Machine-learning estimates, not calculations

Formula	Functional	Remark	Result
P-62m Pd2Si(10-10)/Fm-3m Ir(111) stack	ML-predicted r2SCAN+rVV10	-	work per unit area to separate the interface into two free surfaces 4 J m⁻²
I-42d CuInSe2(101)/R-3m Ba2NF(0001) stack	ML-predicted r2SCAN+rVV10	-	work per unit area to separate the interface into two free surfaces 0.7 J m⁻²
P6/mmm ThIr5(0001)/I-42m V3S(101) stack	ML-predicted r2SCAN+rVV10	-	work per unit area to separate the interface into two free surfaces 5.1 J m⁻²
C2/m Nb6C5(110)/Fm-3m ThN(100) stack	ML-predicted r2SCAN+rVV10	-	work per unit area to separate the interface into two free surfaces 2.3 J m⁻²
Ibam Ti6Ge5(010)/Fm-3m La(111) stack	ML-predicted r2SCAN+rVV10	-	work per unit area to separate the interface into two free surfaces 2.6 J m⁻²
R-3m Bi4Se3(0001)/R-3 ZnTiO3(0001) stack	ML-predicted r2SCAN+rVV10	this method failed a lab check: work of separation	work per unit area to separate the interface into two free surfaces 0.5 J m⁻²
R-3m SrCN2(11-20) on I41/a AgTcO4(112)	ML-predicted r2SCAN+rVV10	-	work per unit area to separate the interface into two free surfaces 0.9 J m⁻²
Cmc2_1 Bi2GeO5(100)/I4_1/a CaZnF4(001) stack	ML-predicted r2SCAN+rVV10	-	work per unit area to separate the interface into two free surfaces 1.7 J m⁻²
P2/c InNbO4(010)/I-42d AgInS2(110) stack	ML-predicted r2SCAN+rVV10	-	work per unit area to separate the interface into two free surfaces 0.6 J m⁻²
Fm-3m Pb(111)/R3m InSe(0001) stack	ML-predicted r2SCAN+rVV10	this method failed a lab check: work of separation	work per unit area to separate the interface into two free surfaces 0.4 J m⁻²
I4_1/amd WB(001)/Pm-3m PrHg(111) stack	ML-predicted r2SCAN+rVV10	-	work per unit area to separate the interface into two free surfaces 2.5 J m⁻²
Pm-3m NbO(100)/Fm-3m GdSb(100) stack	ML-predicted r2SCAN+rVV10	-	work per unit area to separate the interface into two free surfaces 3 J m⁻²
Im-3m Nb(110)/P4_12_12 Ti5Si4(101) stack	ML-predicted r2SCAN+rVV10	-	work per unit area to separate the interface into two free surfaces 4.2 J m⁻²
Imm2 Cu2GeTe3(121)/P6_3/mmc Cr2AlC(0001) stack	ML-predicted r2SCAN+rVV10	-	work per unit area to separate the interface into two free surfaces 2.9 J m⁻²
P6_3/mmc PtSn(10-11)/Fm-3m ThO2(110) stack	ML-predicted r2SCAN+rVV10	this method failed a lab check: work of separation	work per unit area to separate the interface into two free surfaces 1.1 J m⁻²
I4/mmm ZrAl3(001) on Fm-3m NaF(100)	ML-predicted r2SCAN+rVV10	this method failed a lab check: work of separation	work per unit area to separate the interface into two free surfaces 0.4 J m⁻²
P6222 TaGe2(10-10) on Pnma Ca2SiO4(110)	ML-predicted r2SCAN+rVV10	this method failed a lab check: work of separation	work per unit area to separate the interface into two free surfaces 1.1 J m⁻²
I4/mmm Pa(101) on P-6m2 MoP(10-11)	ML-predicted r2SCAN+rVV10	-	work per unit area to separate the interface into two free surfaces 4.4 J m⁻²
P6/mmm ThNi2(0001)/Pbcn MgTe2O5(010) stack	ML-predicted r2SCAN+rVV10	this method failed a lab check: work of separation	work per unit area to separate the interface into two free surfaces 4.6 J m⁻²
Fm-3m CdO(100) on Fm-3m PbTe(100)	ML-predicted r2SCAN+rVV10	-	work per unit area to separate the interface into two free surfaces 0.7 J m⁻²
Au(001)/Al2SiO5(101) interface	ML-predicted r2SCAN+rVV10	this method failed a lab check: a work of adhesion's change between two substrates	reversible work per unit area to separate the interface into two free surfaces 0.6 J m⁻²
P-3m1 SiTe2(0001)/R-3 ZnTiO3(0001) stack	ML-predicted r2SCAN+rVV10	this method failed a lab check: work of separation	work per unit area to separate the interface into two free surfaces 0.4 J m⁻²
Fm-3m K2O(110)/P4_2/mnm SnO2(110) stack	ML-predicted r2SCAN+rVV10	-	work per unit area to separate the interface into two free surfaces 1.7 J m⁻²
Pm-3m Fe4N(111) on P-3m1 Mg3Sb2(0001)	ML-predicted r2SCAN+rVV10	this method failed a lab check: work of separation	work per unit area to separate the interface into two free surfaces 1.9 J m⁻²